compound & symmetry & system & method & DFT-r2SCAN adsorption energy of atomic hydrogen [eV] \\
\hline
Mg2VRh5B2 & P4/mbm & (310) surface & ML-r2SCAN meta-GGA & -1.0 \\